Crystal & Functional & Remark & Young's modulus [GPa] \\
\hline
amorphous In45Sn25Zn15Mn15 oxide & ML-r2SCAN+rVV10 & a learned potential made the glass & 109 \\
amorphous Sn35Sr33In26Ga6 oxide & ML-r2SCAN+rVV10 & a learned potential made the glass & 87 \\
a-La29.4Ti8.8O61.8 & ML-r2SCAN+rVV10 & a learned potential made the glass & 85 \\
amorphous B40N28Si21Al11 oxide & ML-r2SCAN+rVV10 & a learned potential made the glass & 47.3 \\
a-LaGaOH (atomic ratio La:Ga:O:H = 50:35:9:6, 2.879 g/cm3) & ML-r2SCAN+rVV10 & a learned potential made the glass & 80 \\
a-La36In4O60 & ML-r2SCAN+rVV10 & a learned potential made the glass & 78 \\
MgTiCuP amorphous alloy (atomic ratio Mg:Ti:Cu:P = 76:10:8:6) & ML-r2SCAN meta-GGA & a learned potential made the glass; the modulus is about 15% above a fully relaxed glass's & 48.6 \\
amorphous Ni65B25Hf10 & ML-r2SCAN meta-GGA & a learned potential made the glass; the modulus is about 15% above a fully relaxed glass's & 150 \\
a-MgAsSbSe (atomic ratio Mg:As:Sb:Se = 26:8:47:19) & ML-r2SCAN+rVV10 & a learned potential made the glass & 40.4 \\
a-SiNOH (atomic ratio Si:N:O:H = 61:9:13:17, 2.115 g/cm3) & ML-r2SCAN+rVV10 & a learned potential made the glass & 81 \\
amorphous Pb42Si37Al21 oxide & ML-r2SCAN+rVV10 & a learned potential made the glass & 48.4 \\
amorphous Al56Hf44 oxynitride with 31% N & ML-r2SCAN+rVV10 & a learned potential made the glass & 167 \\
a-BiBP (atomic ratio Bi:B:P = 8:26:66) & ML-r2SCAN meta-GGA & a learned potential made the glass; the modulus is about 15% above a fully relaxed glass's & 68 \\
a-Ti24.6Al5.8Ba5.8O63.8 & ML-r2SCAN+rVV10 & a learned potential made the glass & 100 \\
amorphous K81Si11Sr8 oxide & ML-r2SCAN+rVV10 & a learned potential made the glass & 27.9 \\
a-GaTeS (atomic ratio Ga:Te:S = 27:58:15) & ML-r2SCAN+rVV10 & a learned potential made the glass & 24.9 \\